# Machine-learning estimates for known or invented materials

At the ML-r²SCAN+rVV10 level, amorphous Si54Sc38Ni8 oxide (remark: a learned potential made the glass) shows a Young modulus of 86 GPa.
At the ML-r2SCAN level, Ca3NbO4Br2 in P-1 shows an effective hole mass of 21.6 m_e.
According to ML-HSE06 with spin–orbit coupling, the In0.25Al0.1875Ga0.5625As–ZnS1−xTex (x = 0.1875) heterointerface, pseudomorphic on Zn0.375Cd0.625Se(001) (remark: this method failed a lab check) has a CBO (ZnS0.8125Te0.1875 − In0.25Al0.1875Ga0.5625As) of 0.29 eV.
According to an ML model of a learned potential, amorphous As4Sb16Se44Te36 has a density (d) of 5.27 g cm⁻³.
At the ML-r²SCAN+rVV10 level, amorphous Si0.73Y0.18Hf0.09O1.91 (remark: a learned potential made the glass) shows an energy of formation of -3.18 eV atom⁻¹.
According to ML-r²SCAN+rVV10, the AuAl2 (111)–ML antimonene interface has an energy per unit area to separate the interface into unrelaxed slabs of 0.87 J/m2.
According to ML-r2SCAN, the GePd2Al3 (110) surface in P4/mmm has a work function of 4.58 eV.
At the ML-r2SCAN level, the (11-21) surface of Y6Te2SeO18 in P-31m (from the bulk band edges) shows a VBM depth below vacuum of 6.47 eV.
At the ML-r2SCAN level, LaPd12Bi3 in P4/mmm shows an estimated band-gap energy of 0.00 eV.
According to ML-r²SCAN+U, BaZnSb2O5 in I-4c2 (remark: without LO-TO splitting) has an ω_max(Γ) of 725 cm^-1.
According to ML-r2SCAN, Cs4Y3Tl2Fe3Sb6O36 in P-1 has an effective hole mass of 14.4 m_e.
According to ML-r2SCAN, amorphous H63O8W11Zr18 (2.083 g/cm3) (remark: a learned potential made the glass) has a static dielectric constant of 15.7.